Machine-learning estimates, not calculations

At the estimated r²SCAN+rVV10 level, LaGaO₃(110) with a ZnF₂(101) overlayer shows a W_sep of 1.61 J/m2.
According to estimated r²SCAN+rVV10, Li₃Sb(100) with a SrY₂O₄(001) overlayer has a W_sep of 1.17 J/m2.
According to estimated r²SCAN+rVV10, TaSe₃(001) with a LuPd(100) overlayer has a W_sep of 2.87 J/m2.
According to estimated r²SCAN+rVV10, Al(001)/HfGeO₄(112) (scheelite type) (remark: this method failed a lab check: a work of adhesion's change between two substrates) has a W_sep of 1.95 J/m2.
According to estimated r²SCAN+rVV10, CuAu(101)/RuB₂(210) (ruthenium diboride type) (remark: this method has passed no lab check, and failed one on pairs that react) has a W_sep of 2.81 J/m2.
According to estimated r²SCAN+rVV10, Pnma MoGe2(001) on Fm-3m ZrO2(111) (remark: this method failed a lab check: work of separation) has a W_sep of 1.71 J/m2.
According to estimated r²SCAN+rVV10, cubic CsPbBr₃(110) with a rhombohedral CuAlO₂(11-20) overlayer has a W_sep of 0.63 J/m2.
At the estimated r²SCAN+rVV10 level, Ba₂CaWO₆(110) with a Cu₂CdGeTe₄(001) overlayer shows a W_sep of 1.01 J/m2.
According to estimated r²SCAN+rVV10, ThRh₃(110) with a ZrSi₂(021) overlayer has a W_sep of 4.55 J/m2.
According to estimated r²SCAN+rVV10, RbF(100) with a ScNiBi(100) overlayer has a W_sep of 0.54 J/m2.
At the estimated r²SCAN+rVV10 level, SrBi₂Ta₂O₉(100) with a Bi(0001) overlayer (remark: this method failed a lab check: work of separation) shows a W_sep of 0.42 J/m2.
At the estimated r²SCAN+rVV10 level, Imm2 Cu2SnTe3(010) on Fm-3m CaO(100) (remark: this method failed a lab check: work of separation) shows a W_sep of 0.37 J/m2.
According to estimated r²SCAN+rVV10, hexagonal NbN(10-12) with a TiGa₃(001) overlayer has a W_sep of 3.41 J/m2.
According to estimated r²SCAN+rVV10, SrZnF₄(101) with a MoP(10-11) overlayer (remark: this method failed a lab check: work of separation) has a W_sep of 1.12 J/m2.
At the estimated r²SCAN+rVV10 level, Sb₂Te₂Se(0001) with a Bi₃Se₄(0001) overlayer (remark: this method failed a lab check: work of separation) shows a W_sep of 0.29 J/m2.
According to estimated r²SCAN+rVV10, Pt3Sn(111) on NbB(010) (CrB structure) (remark: this method has passed no lab check, and failed one on pairs that react) has a W_sep of 4.24 J/m2.
According to estimated r²SCAN+rVV10, P63/mmc Zr2N2S(0001) on Pbam Pb3O4(110) has a W_sep of 0.77 J/m2.
According to estimated r²SCAN+rVV10, Im-3m Mo(100) on P63mc BeO(11-20) (remark: this method failed a lab check: work of separation) has a W_sep of 2.04 J/m2.
At the estimated r²SCAN+rVV10 level, Pm-3m VIr3(100) on C2/m NbSb2(10-1) shows a W_sep of 3.13 J/m2.
According to estimated r²SCAN+rVV10, PdCoO₂(0001) with an Os(0001) overlayer has a W_sep of 6.05 J/m2.
According to estimated r²SCAN+rVV10, Fd-3m LiGa(110) on P63/mmc Tm(0001) has a W_sep of 2.17 J/m2.
At the estimated r²SCAN+rVV10 level, Fm-3m LaBi(100) on Pm-3m FeCo(110) shows a W_sep of 2.09 J/m2.
At the estimated r²SCAN+rVV10 level, hexagonal ZnS(10-10) [4H polytype] with an YZn(100) overlayer (remark: this method failed a lab check: work of separation) shows a W_sep of 2.09 J/m2.
According to estimated r²SCAN+rVV10, Cmce Ga(111) on Pm-3m LuMg(110) has a W_sep of 2.5 J/m2.
At the estimated r²SCAN+rVV10 level, Li(100) with a Co₂FeSi(100) overlayer shows a W_sep of 2.47 J/m2.
According to estimated r²SCAN+rVV10, PdGe(011) with a CrB(010) overlayer has a W_sep of 2.95 J/m2.
According to estimated r²SCAN+rVV10, SrMg₂Sb₂(0001) with a NbIr₃(100) overlayer (remark: this method failed a lab check: work of separation) has a W_sep of 2.86 J/m2.
At the estimated r²SCAN+rVV10 level, GdGaO₃(110) with a Cd(10-10) overlayer (remark: this method failed a lab check: work of separation) shows a W_sep of 0.67 J/m2.
According to estimated r²SCAN+rVV10, RbLaO₂(10-14) with an YGe₃(010) overlayer (remark: this method failed a lab check: work of separation) has a W_sep of 1.6 J/m2.
According to estimated r²SCAN+rVV10, Pnma Pt3Ge2(101) on R-3m Y2C(10-14) has a W_sep of 2.88 J/m2.
At the estimated r²SCAN+rVV10 level, Pmn21 Cu2CdSiS4(110) on 4H SiC(10-10) shows a W_sep of 1.91 J/m2.
According to estimated r²SCAN+rVV10, CdAs₂O₆(10-10) with a Mo₃Si(100) overlayer (remark: this method failed a lab check: work of separation) has a W_sep of 3.53 J/m2.